Task: estimate the ML-r2SCAN on a learned potential's paths result for Sr vacancy (V_Sr) diffusion in Sr3La(SN2)2F5 (Cm, no. 8) (ion charge: 2, path: the easiest).
Answer: diffusion barrier 1.07 eV

Q: What does ML-r2SCAN meta-GGA give for a neutral Nb monovacancy in NbFe2B (P21/c, no. 14) (Nb-rich)?
A: The formation enthalpy is 3.90 eV.

Task: estimate the ML-r2SCAN+rVV10 result for ScRh3 (100) [Pm-3m] deposited on Fe2B (001) [I4/mcm] (remark: this method failed a lab check).
Answer: interfacial work of separation 5.56 J/m^2

Q: What does ML-r2SCAN meta-GGA give for the (10-11) face of BiSbTeSe2 (R3m, no. 160)?
A: The ionization energy is 5.20 eV.

Task: estimate the ML-r2SCAN meta-GGA result for a solid solution of yttrium in palladium at a temperature of 850 K.
Answer: grain boundary segregation free energy -0.39 eV

Task: estimate the ML-DD-RSH-CAM result for antisite S on the Ba sublattice in BaUZrS6 (P-31c, no. 163) (remark: further charges may be stable).
Answer: (0/+) thermodynamic transition level above the valence band edge 0.96 eV

Task: estimate the ML-r2SCAN meta-GGA result for the (111) face of BaMg5Be2In2 (P4/nbm, no. 125).
Answer: vacuum work function 3.30 eV

Task: estimate the ML-r2SCAN meta-GGA result for Y6Ti2SnSb5 (R3m).
Answer: estimated energy band gap 0.00 eV

Q: What does ML-r2SCAN+rVV10 with HSE06 band edges give for Gd3BiO3 (20-1) [C2/m] on a Bi2Al4O9 (100) [Pbam] substrate (remark: 4f levels left out)?
A: The valence band offset of the film with respect to the substrate is 3.57 eV.

Task: estimate the ML-r2SCAN+rVV10 result for Au4Al (P-4m2, no. 115).
Answer: estimated energy band gap 0.00 eV

Q: What does ML-r2SCAN+rVV10 give for SnSe (010) [Cmcm] deposited on CuInS2 (110) [I-42d] (remark: this method failed a lab check)?
A: The interfacial work of separation is 0.47 J/m^2.

Q: What does ML-r2SCAN+rVV10 give for Cs2CdGeSe4 (Pca21, no. 29)?
A: The electron effective mass m* is 0.50 m_e.

Task: estimate the ML-HSE06 hybrid DFT result for Zn-site Pd in Zn2MoO4(TeO3) (P21, no. 4) (remark: further charges may be stable).
Answer: (0/+) thermodynamic transition level above the valence band edge 1.50 eV

Q: What does ML-r2SCAN meta-GGA give for SbP4O12 (C2/c)?
A: The electron effective mass m* is 8.6 m_e.

Task: estimate the ML-r2SCAN meta-GGA result for Ru2Si on BAs(110).
Answer: energy per unit interface area 1.27 J/m^2

Task: estimate the ML-r2SCAN meta-GGA result for YLuSc2Co3Ge6C2 (Pma2).
Answer: estimated energy band gap 0.00 eV